ML-r²SCAN+rVV10 gives CsKSbH (space group P3m1) a vibrational free energy (600 K) of -189 meV/atom.
ML-r2SCAN gives K<sub>3</sub>Rb<sub>3</sub>AgHgF<sub>12</sub> (space group P-1) a Young's modulus of 32 GPa.
ML-r²SCAN+U predicts that KMnP4O12 (space group C2/m) has a universal anisotropy index of 2.0.
ML-r2SCAN gives LaW<sub>4</sub>Al<sub>2</sub> (space group I4/mcm) a states at Fermi level of 0.58 per eV per atom.
ML-r2SCAN predicts that SrCr10Ag3O22 (space group P-62m) has a mean field temperature of 437 K.
ML-r2SCAN predicts that ZrCoYAl (space group F-43m) has an interband ε2 (1 eV) of 27.
ML-r²SCAN+rVV10 shifted to the HSE06 gap gives KTl<sub>2</sub>RbBr<sub>4</sub> (space group P2/m) an onset of direct absorption at 10 per μm of 4.8 eV.
ML-r2SCAN gives Li<sub>3</sub>RhH<sub>4</sub> (space group Cmcm) a magnetic moment of 0.00 μB/atom.
ML-r2SCAN gives La<sub>3</sub>Ni<sub>4</sub>As<sub>4</sub> (space group Immm) an elastic constant (C11) of 178 GPa.
ML-r2SCAN predicts that BiLu<sub>3</sub>S<sub>6</sub>(001) surface (space group P2<sub>1</sub>/m) has a predicted gap at face of 1.9 eV.
ML-r2SCAN predicts that PNi3 (space group Cmmm) has a transverse sound speed of 3.0 km/s.
ML-r2SCAN predicts that HfCo<sub>2</sub>Si<sub>3</sub> (space group C2/m) has a reflectance (633 nm) of 48 %.
ML-r2SCAN predicts that Y<sub>5</sub>Pd<sub>4</sub> (space group P6<sub>3</sub>/mcm) has a resistivity times mean free path along worst axis of 28 ×10⁻¹⁶ Ω m².
ML-r²SCAN+rVV10 gives a HoNiSb(110)/CuInSe<sub>2</sub>(101) junction an interface dipole of -1.2 eV.
ML-r²SCAN+U gives orthorhombic Ni<sub>3</sub>As<sub>2</sub>O<sub>8</sub> a vibrational free energy (200 K) of 67 meV/atom.
ML-r2SCAN predicts that La<sub>3</sub>BaFeS<sub>7</sub>(10-10) surface (space group P6<sub>3</sub>) has a predicted gap at face of 1.1 eV.
ML-r2SCAN gives U<sub>4</sub>TiNi<sub>7</sub>As<sub>8</sub> (space group Amm2) a states at Fermi level with spin-orbit coupling of 0.63 per eV per atom.
ML-HSE06 gives Li<sub>2</sub>V<sub>4</sub>MoO<sub>14</sub> (space group P-1) a birefringence of 0.25.
ML-r²SCAN+rVV10 and r²SCAN predicts that InGaAsP (space group R3m) has a hole polaron mass of 0.35 m_e.
ML-r2SCAN gives Ca2Ag3GaTe4 (space group P-4m2) a cohesive energy of 3.2 eV/atom.
ML-r²SCAN+rVV10 gives Cs<sub>3</sub>Sr<sub>3</sub>Cr<sub>3</sub>Te<sub>7</sub>Se<sub>3</sub> (space group P2<sub>1</sub>/m) a states at Fermi level of 0.27 per eV per atom.
ML-DD-r²SCANH with spin-orbit coupling gives BaCaZr<sub>2</sub>O<sub>6</sub> (space group P4/mmm) an excess of the least direct gap over the band gap by DD-r2SCANH of 0.08 eV.
ML-r2SCAN predicts that pyrochlore samarium stannate has an ionic permittivity of 13.
ML-r²SCAN+rVV10 predicts that a Na(110)/K<sub>3</sub>Sb(10-10) junction has a shortest distance across of 3.2 Å.